Throughout this document, values are a machine-learned model's estimates of what the named functional would produce, not calculations or measurements. Some random noise has been added.

[surrogate r2SCAN+rVV10] The relaxed adhesion energy (work per area to split the interface, minimized over which surface keeps the impurity) for Ru (0001) in contact with B-terminated aluminium diboride-structured ZrB2 (0001) across an interface containing 10.3 atoms of sulfur per square nanometre (remark: this method has passed no lab check, and failed one on pairs that react) is 1.1 J m-2.
The short answer is that the surrogate r²SCAN segregation energy per dopant atom for a single arsenic atom replacing Si located at the Si (110)/Ir2Si boundary (remark: an idealized interface) is about -1.1 eV.
The table lists the surrogate r²SCAN minimum segregation energy (interface minus semiconductor interior, at the most favourable site) for an extra tantalum atom between lattice sites at the boundary between SiGe (110) and a film of Pd2Si (remark: an idealized interface) as -2.70 eV.
For the amorphous Hf0.7Ga0.3O1.85/SiGe3 (001) interface with an extra zirconium atom between lattice sites (remark: an idealized interface; a learned potential made the glass), surrogate r²SCAN gives the interface segregation energy (referenced to the dopant inside the semiconductor, negative if the best interface site attracts it) as -5.40 eV.
The surrogate HSE06 result for the association energy (neutral defects, > 0 is attractive) of Cl on Se's site next to F on Se's site in 2H-WSe2 (P63/mmc) is about 0.42 eV.
With surrogate HSE06, the neutral-state binding energy for an added hafnium atom on top of the layer with hydrogen occupying one S site as its nearest neighbour in monolayer MoS2 is about 2.2 eV.
For a Se substitutional on O next to a Nb interstitial defect in rutile TiO2, the surrogate HSE06 E_bind (> 0 is attractive) for neutral pair from neutral constituents is about 0.3 eV.
Turning to the magnesium-on-Ge substitution at the buried interface of Ru-covered Ge (110) (remark: an idealized interface), the surrogate r²SCAN segregation energy (dopant energy at the best interface site minus that inside the semiconductor) amounts to -2.2 eV.
When a tellurium–fluorine defect pair (Te_O–F_i) in o-HfO2 (Pca21, no. 29) is treated with surrogate HSE06, the binding energy (positive if they attract) (between neutral defects) is 0.7 eV.
Here the complex binding energy (neutral defects, energy released on pairing) for Se on As's site next to interstitial Au in zinc-blende AlAs (F-43m) is given by surrogate HSE06 as 1.4 eV.
Surrogate r2SCAN+rVV10 relaxed work of adhesion for the NiAl (110)/aluminium diboride-structured YB2 (10-11) stack with an amount of nitrogen equivalent to 0.50 ML between the layers (remark: this method has passed no lab check, and failed one on pairs that react): 1.7 J m-2.
The binding energy (positive if they attract) (between neutral defects) obtained with surrogate HSE06 for Mg substituting for Sn neighboring Zr substituting for Sn in α-SnO (P4/nmm, No. 129) is about 0.1 eV.
Turning to H on S's site next to interstitial Zr in 2H-WS2 (P63/mmc), the surrogate HSE06 binding energy (positive if they attract) (between neutral defects) amounts to 2.2 eV.
According to surrogate HSE06, the pairing energy (positive = bound) for neutral defects for $\mathrm{Au_{Si}}$–$\mathrm{Au_{i}}$ in diamond cubic silicon (Fd$\bar{3}$m) equals 0.7 eV.
